Estimated by a model fitted to DFT

Formula  System  Method  Remark  E(+4/+2) − E_VBM [eV]
monoclinic HfO2  Be on Hf's site next to S on O's site  surrogate HSE06  shallow levels aren't counted  1.58